| Crystal | Space group | Method | Estimated least direct gap [eV] |
|---|---|---|---|
| Ti2CdRa3O8 | P-3m1 | ML-DFT-HSE06 | 5.39 |
| Ca2Cs3Cl7 | I4/mmm | ML-r²SCAN+rVV10 | 5.93 |
| KMnS2O8 | C2/m | ML-DFT-HSE06 | 3.05 |
| WLaSrBaO6 | P-1 | ML-r²SCAN+U | 1.38 |
| Th2TlK3Se6 | C2/m | ML-DFT-HSE06 | 2.52 |
| H25C21N5ClO7 | P-1 | ML-r²SCAN+rVV10 | 2.35 |
| ZnGeSb2 | I-42d | ML-GW (G₀W₀@HSE06) | 0.64 |
| Ce3Li6Ba3As8 | Cm | ML-GW (G₀W₀@r²SCAN) | 1.15 |
| MoZrO4 | C2/c | ML-DFT-HSE06 | 1.65 |
| Nb3Ba2FrO10 | P4/mmm | ML-DFT-HSE06 | 3.18 |
| ordered Al0.5Ga0.5PbF7 | C2 | ML-DFT-HSE06 | 4.18 |
| Th2CsNP2 | P-3m1 | ML-r²SCAN+rVV10 | 1.32 |
| TeO5Se | Cc | ML-DFT-HSE06 | 4.17 |
| AgGdBaS3 | C2/m | ML-DFT-HSE06 | 1.81 |
| AuMnTeO6 | P-31c | ML-DFT-HSE06 | 1.39 |
| ScLa2Na3Se6 | C2/m | ML-r²SCAN+rVV10 | 2.47 |